Estimates, from a fitted model

For each compound: ML-estimated thermal conductivity [W m⁻¹ K⁻¹]; ML-estimated Debye temperature θ_D [kelvin]; ML-estimated enthalpy of formation from the elements [eV/atom]
YbMg2O2, 3.38 452 -2.5
Cu0.04Tl0.96Ni2S3, 3.71 218 -0.43
HoIr<sub>2</sub>Ge<sub>2</sub>, 15.8 260 -0.8
KCe<sub>5</sub>O<sub>2</sub>Cl<sub>10</sub>, 0.92 230 -2.9
RbAg<sub>5</sub>Te<sub>3</sub>, 0.193 136 -0.34
Ti2NiAs4.85P0.15, 5.6 386 -0.62
Cu<sub>0.68</sub>Ag<sub>0.3</sub>In<sub>0.4</sub>Ga<sub>0.6</sub>Te<sub>2</sub>, 1.66 199 -0.33
TmCoSn, 2.41 281 -0.55
MgIn2SiS6, 1.28 267 -1.0
MnNO<sub>3</sub>, 2.64 358 -1.0
BaS3C (Pnma), 1.09 209 -1.1
orthorhombic Rb<sub>2</sub>In<sub>2</sub>P<sub>2</sub>S<sub>9</sub> (Pmn2<sub>1</sub>, orthorhombic), 0.95 206 -0.8
Rb<sub>3</sub>In<sub>2</sub>I<sub>6</sub>Cl<sub>3</sub>, 0.370 112 -1.3
tetragonal BaLiPS<sub>4</sub> (I4<sub>1</sub>/acd, tetragonal), 1.38 250 -1.4
LaTaS<sub>3</sub>, 1.55 282 -1.8
Ba<sub>2</sub>AsF, 1.51 213 -2.4
Cs3VTe4, 0.61 101 -0.9
hexagonal Nb<sub>0.459</sub>Ta<sub>0.306</sub>B<sub>2</sub> (P6/mmm, hexagonal), 62 762 -0.66
RbCo<sub>2</sub>Br<sub>5</sub>, 0.91 134 -1.0
CaCd<sub>0.1</sub>Mg<sub>1.9</sub>As<sub>2</sub>, 4.25 353 -1.0
monoclinic Cu<sub>3</sub>SnP<sub>7</sub> (P2<sub>1</sub>/m, monoclinic), 3.18 386 -0.17
cubic Rb<sub>0.5</sub>K<sub>0.5</sub>I (Fm-3m, cubic), 1.53 115 -1.7
KLuSe<sub>2</sub>, 2.95 232 -1.9
Sm<sub>2</sub>Lu<sub>4</sub>O<sub>9</sub>, 4.21 385 -3.9